Within ML-r2SCAN+rVV10, single-layer GaTe supported on As(0001) is found to have an ideal work of separation (unrelaxed) of 0.21 J m⁻².

Within ML-r2SCAN+rVV10, monolayer HfS2 on Ag(100) is found to have an ideal work of separation (unrelaxed) of 0.78 J m⁻².

single-layer SnS2 supported on ZrC(100) was studied in ML-r2SCAN+rVV10, where its ideal work of separation (unrelaxed) equals 0.92 J m⁻².

single-layer WSi2N4 supported on ZrSiTe was studied in ML-r2SCAN+rVV10, where its ideal work of separation (unrelaxed) equals 0.29 J m⁻².

single-layer MoSe2 supported on Y(10-10) was studied in ML-r2SCAN+rVV10, where its ideal work of separation (unrelaxed) equals 2.23 J m⁻².

single-layer PtS2 supported on Sb(01-12) was studied in ML-r2SCAN+rVV10, where its ideal work of separation (unrelaxed) equals 0.39 J m⁻².

single-layer GaSe supported on TaC(100) was studied in ML-r2SCAN+rVV10, where its ideal work of separation (unrelaxed) equals 0.61 J m⁻².

single-layer SnS2 supported on Al(100) was studied in ML-r2SCAN+rVV10, where its ideal work of separation (unrelaxed) equals 7.55 J m⁻².